Task: estimate the ML-HSE06 + spin-orbit coupling result for a Ge/In0.1875Al0.25Ga0.5625P heterostructure, strained to GaAs (001) (remark: this method failed a lab check).
Answer: Ev(first layer) - Ev(second layer) 1.1 eV

Q: What does ML-HSE06 + spin-orbit coupling give for an InAlAs (31.25% In)/GaSb heterostructure, strained to GaSb (001) (remark: this method failed a lab check)?
A: The Ev(first layer) - Ev(second layer) is -0.7 eV.

Q: What does ML-HSE06 + spin-orbit coupling give for a CdSSe (93.75% Se)/GaPSb (93.75% Sb) heterostructure, strained to Ge (110) (remark: this method failed a lab check)?
A: The Ev(first layer) - Ev(second layer) is -1.6 eV.

Q: What does ML-HSE06 + spin-orbit coupling give for Al0.25Ga0.75As0.5625P0.1875Sb0.25/Ge on Si0.25Ge0.75(110) (remark: this method failed a lab check)?
A: The Ev(first layer) - Ev(second layer) is -0.4 eV.

Task: estimate the ML-HSE06 + spin-orbit coupling result for Al0.75Ga0.25N/Mg0.375Cd0.125Zn0.5O on Mg0.375Zn0.625O(0001) (remark: this method failed a lab check).
Answer: Ev(first layer) - Ev(second layer) -0.1 eV

Task: estimate the ML-HSE06 + spin-orbit coupling result for an InGaAs (12.5% In)/ZnSe heterostructure, strained to GaAs (110) (remark: this method failed a lab check).
Answer: Ev(first layer) - Ev(second layer) 1.0 eV

Q: What does ML-HSE06 + spin-orbit coupling give for a Ge/Al0.25Ga0.75As0.75Sb0.25 heterostructure, strained to In0.25Al0.75As (001) (remark: this method failed a lab check)?
A: The Ev(first layer) - Ev(second layer) is 0.5 eV.

Task: estimate the ML-HSE06 + spin-orbit coupling result for a SiGe (37.5% Ge)/ZnCdSe (43.75% Zn) heterostructure, strained to Si (001) (remark: this method failed a lab check).
Answer: Ev(first layer) - Ev(second layer) 0.7 eV

Task: estimate the ML-HSE06 + spin-orbit coupling result for GaN/In0.125Al0.75Ga0.125N on ZnO(10−10) (remark: this method failed a lab check).
Answer: Ev(first layer) - Ev(second layer) 0.3 eV

Task: estimate the ML-HSE06 + spin-orbit coupling result for a GaAsSb (56.25% Sb)/In0.3125Al0.6875As0.5Sb0.5 heterostructure, strained to InAs (001) (remark: this method failed a lab check).
Answer: Ev(first layer) - Ev(second layer) 0.4 eV

Task: estimate the ML-HSE06 + spin-orbit coupling result for a GaAsSb (37.5% Sb)/GaAsP (18.75% P) heterostructure, strained to In0.375Al0.625As (001) (remark: this method failed a lab check).
Answer: Ev(first layer) - Ev(second layer) 0.3 eV

Q: What does ML-HSE06 + spin-orbit coupling give for a Hg0.5625Cd0.4375S0.25Se0.75/CdS heterostructure, strained to Zn0.625Cd0.375Se (001) (remark: this method failed a lab check)?
A: The Ev(first layer) - Ev(second layer) is 0.9 eV.

Task: estimate the ML-HSE06 + spin-orbit coupling result for an In0.125Ga0.875As0.1875Sb0.8125/Si heterostructure, strained to GaAs (001) (remark: this method failed a lab check).
Answer: Ev(first layer) - Ev(second layer) 1.1 eV

Task: estimate the ML-HSE06 + spin-orbit coupling result for Mg0.0625Zn0.9375O/In0.25Ga0.75N on ZnO(0001) (remark: this method failed a lab check).
Answer: Ev(first layer) - Ev(second layer) -0.2 eV

Task: estimate the ML-HSE06 + spin-orbit coupling result for a Ge/In0.3125Ga0.6875As0.125P0.875 heterostructure, strained to Si0.75Ge0.25 (001) (remark: this method failed a lab check).
Answer: Ev(first layer) - Ev(second layer) 1.0 eV

Q: What does ML-HSE06 + spin-orbit coupling give for a HgMgTe (50% Hg)/InAlSb (87.5% In) heterostructure, strained to In0.9375Ga0.0625Sb (001) (remark: this method failed a lab check)?
A: The Ev(first layer) - Ev(second layer) is -0.6 eV.

Task: estimate the ML-HSE06 + spin-orbit coupling result for an AlAsSb (31.25% Sb)/InGaAs (37.5% In) heterostructure, strained to GaAs (001) (remark: this method failed a lab check).
Answer: Ev(first layer) - Ev(second layer) -0.1 eV

Task: estimate the ML-HSE06 + spin-orbit coupling result for a Hg0.5625Mg0.4375S0.5625Te0.4375/Hg0.5Zn0.5S0.9375Se0.0625 heterostructure, strained to AlAs0.6875Sb0.3125 (110) (remark: this method failed a lab check).
Answer: Ev(first layer) - Ev(second layer) 0.6 eV

Q: What does ML-HSE06 + spin-orbit coupling give for an In0.1875Al0.8125As0.0625Sb0.9375/In0.75Ga0.25As0.375Sb0.625 heterostructure, strained to InAs0.25P0.75 (001) (remark: this method failed a lab check)?
A: The Ev(first layer) - Ev(second layer) is -0.2 eV.

Task: estimate the ML-HSE06 + spin-orbit coupling result for a CdSSe (18.75% Se)/ZnMgSe (12.5% Zn) heterostructure, strained to Hg0.6875Zn0.3125Se (001) (remark: this method failed a lab check).
Answer: Ev(first layer) - Ev(second layer) 0.3 eV

Q: What does ML-HSE06 + spin-orbit coupling give for a ZnCdSe (37.5% Zn)/Hg0.25Zn0.1875Mg0.5625S heterostructure, strained to GaAs (110) (remark: this method failed a lab check)?
A: The Ev(first layer) - Ev(second layer) is 1.0 eV.

Q: What does ML-HSE06 + spin-orbit coupling give for a SiGe (75% Ge)/SiSn (9.375% Sn) heterostructure, strained to Si0.75Ge0.25 (001) (remark: this method failed a lab check)?
A: The Ev(first layer) - Ev(second layer) is 0.4 eV.

Task: estimate the ML-HSE06 + spin-orbit coupling result for CdS0.4375Se0.5625/InAs on InAs(001) (remark: this method failed a lab check).
Answer: Ev(first layer) - Ev(second layer) -0.9 eV

Task: estimate the ML-HSE06 + spin-orbit coupling result for an AlPSb (50% Sb)/In0.6875Al0.0625Ga0.25As heterostructure, strained to InP (001) (remark: this method failed a lab check).
Answer: Ev(first layer) - Ev(second layer) -0.1 eV